# Values estimated by a neural network for real and hypothetical materials (not first-principles results)

compound	space group	system	theory	formation energy of a close antisite pair [eV]
In$_2$AlP$_3$	No. 156	pair of P_Al and Al_P antisite defects, charge: 0	ML-r2SCAN+rVV10	2.98
RuAl$_6$	No. 63	pair of Al_Ru and Ru_Al antisite defects, charge: 0	ML-r2SCAN	1.64
ScY$_3$O$_6$	No. 5	pair of Sc_Y and Y_Sc antisite defects, charge: 0	ML-r2SCAN	-0.06
Bi3GaO6	Ia-3	Ga and Bi on each other's sites, charge: 0	ML-r2SCAN	1.29
HfSn$_{12}$	No. 139	pair of Sn_Hf and Hf_Sn antisite defects, charge: 0	ML-r2SCAN	1.33
Ca2FeMoO6	P-1	molybdenum–iron anti-site defect pair, charge: 0	ML-r2SCAN+U	0.97
C$_5$H$_4$O$_3$	No. 19	pair of H_O and O_H antisite defects, charge: 0	ML-r2SCAN	1.65
LaNiSn	No. 62	pair of Ni_Sn and Sn_Ni antisite defects, charge: 0	ML-r2SCAN	1.70
PtCu	No. 166	pair of Cu_Pt and Pt_Cu antisite defects, charge: 0	ML-r2SCAN	0.49
HfPt12Sn3	P4/mmm	Hf and Sn on each other's sites, charge: 0	ML-r2SCAN	-0.09
ZnAs	No. 2	pair of As_Zn and Zn_As antisite defects, charge: 0	ML-r2SCAN	2.17
Cr$_3$Si	No. 12	pair of Cr_Si and Si_Cr antisite defects, charge: 0	ML-r2SCAN	1.92